Estimates, from a fitted model

For each compound: ML-estimated bulk modulus [gigapascals]; ML-estimated mean atomic volume [Å³]; ML-estimated highest optical mode frequency [cm⁻¹]; ML-estimated Debye temperature θ_D [kelvin]
Sr2Be2GeH4O8, 74 10.29 2295 481
thallium silicide TlSi, 43.0 24.5 309 160
aluminum titanium antimonide Al0.02Ti0.98Sb2, 91 21.5 267 318
YbP2Pt2, 152 16.29 453 231
intermetallic ZnBi2Pd7, 131 16.60 207 229
erbium gallium oxide ErGaO3, 186 11.82 694 486
Nd2Te2O7, 84 15.24 724 315
Mn3Sb2, 43.3 19.58 210 226
I2O7, 28.2 14.39 910 275
RbBaCl4 [P21/c], 18.5 31.4 256 164
ZrB2S5, 30.9 19.36 878 313
titanium iridium oxide Ti2.97IrO0.03, 168 15.59 323 234
caesium aluminium hydride, 9.1 19.84 1809 189
YZn2Cu3O7, 130 11.74 640 433
Co21P2B6, 227 9.72 626 444
TeSeO6 [P21/c, monoclinic], 36.1 13.65 980 338
BaYbSi4N7, 177 11.81 1080 628
thulium arsenide Tm2As, 80 23.9 194 261
silver copper iodide Ag0.85Cu0.15I, 25.1 32.8 144 108
AlI, 17.5 32.6 284 172
Ta3Ga5Te7Se6, 29.4 27.2 285 166
Cs(RhSb3)4, 89 24.9 233 244
Ge6Cl10O7, 12.5 23.4 870 192
LuTlO2 [Fm-3m], 98 16.10 473 246
lutetium boride Lu7B3, 73 21.2 455 235
CdSnSb2, 47.9 33.9 190 197
LiInFe4O8, 164 10.92 712 516
Mg0.8658Co0.0962Al0.098Si0.94O2.989, 146 10.62 1068 757
calcium cerium nickel boride CaCe2NiB16, 178 9.91 1119 735
Cd3(NbSe4)2, 32.5 25.6 291 182
thulium oxide TmO, 152 13.49 348 352
TbGePd, 112 19.23 221 282